Estimates, from a fitted model

Table. ML-estimated longitudinal sound speed [km/s].
Mo$_2$Nb: 5.8
As$_2$Ba$_{0.84}$Ca$_{0.16}$Pt$_{1.92}$: 3.54
cubic Mo$_{0.5}$Ta$_{0.5}$ (Im-3m): 4.97
CdCe$_2$Ge$_2$: 4.06
La2Ti4S11: 5.1